Estimated by a model fitted to DFT

surrogate HSE06 hybrid DFT gives a pair made of Ga-site Al and Ga-site K in monoclinic gallia (remark: shallow levels aren't counted) a (0/-1) defect level above the top of the valence band of 1.44 eV.
ML-predicted HSE06 hybrid DFT gives a pair made of Si-site Lu and Si-site Re in alpha-quartz silicon(IV) oxide (remark: shallow levels aren't counted) a (+1/0) defect level above the top of the valence band of 2.47 eV.
surrogate HSE06 hybrid DFT gives a pair made of Hf-site B and Hf-site La in monoclinic hafnium dioxide (remark: shallow levels aren't counted) a (-1/-2) defect level above the top of the valence band of 1.59 eV.
surrogate HSE06 hybrid DFT gives a pair made of In-site Be and In-site Zn in bixbyite indium sesquioxide (remark: shallow levels aren't counted) a (+2/+1) defect level above the top of the valence band of 0.3 eV.